# Learned estimates of DFT results for known or invented materials (not calculations)

Crystal  Symmetry  Method  Hydrostatic bulk modulus [GPa]
Ga2ZnAl5  I4/mmm  ML-r2SCAN  79
CaLa7Ga11GeRh6  Pmm2  ML-r2SCAN  82
Pd2Bi2Zn3Mn6La  Immm  ML-r2SCAN  71
Ga2InZr6  P-62m  ML-r2SCAN  107
Cu3Pd4Zn  I4/mmm  ML-r2SCAN  170
In4CuNi  I4/mcm  ML-r2SCAN  81
FeY2O4  Fd-3m  ML-r²SCAN+U  137
CuPt5Mg4  P4/mmm  ML-r2SCAN  149
N5H4GeO4  P41212  ML-r²SCAN+rVV10  28
AlTa3Ge  Cmmm  ML-r2SCAN  199
MgBa2SbAs  Cmc2_1  ML-r²SCAN+rVV10  34
V2SrKO6F  Immm  ML-r2SCAN  46
Cu16Mg6Si7  Fm-3m  ML-r2SCAN  121
CoMgLa2Sb  P4/mmm  ML-r2SCAN  61
Sc2PdRh5B2  P4/mbm  ML-r2SCAN  212
BiZn2Mg  P4/mmm  ML-r2SCAN  52